Machine-learning estimates for real and hypothetical materials (not first-principles results)

When GaLa12Sn3 (P4/mmm) is calculated with ML-r²SCAN, the plasma frequency is 3.28 eV.

We ran ML-r2SCAN+rVV10 with HSE06 band edges on KCl(110) (rock salt structure) covered by Al3Sc(111) and found that its electron barrier is 2.35 eV.

When Na2Sc2Se6Zr (C2/m) is calculated with ML-r²SCAN, the electron effective mass is 0.78 m_e.

We ran ML-r2SCAN with HSE06's shift on amorphous La41Hf35Al24 oxide (remark: a learned potential made the glass; this method failed a lab check) and found that its estimated Tauc gap is 5.58 eV.

We ran ML-HSE06 on the (110) surface plane of GaP (F-43m) (from the bulk band edges) and found that its ionization potential is 5.73 eV.

When In0.3125Ga0.6875As/In0.1875Al0.8125P on GaAs(001) is calculated with ML-HSE06 with spin–orbit coupling (remark: this method failed a lab check), the hole barrier from the first layer into the second is 0.97 eV.

We ran ML-r2SCAN+rVV10 on the (0001) surface plane of K6SSe2 (P-3) and found that its ionization potential is 3.03 eV.

We ran ML-r2SCAN+rVV10 with HSE06 band edges on BaHI(001) with a Cu(111) overlayer (remark: this method failed a lab check) and found that its electron barrier is 1.32 eV.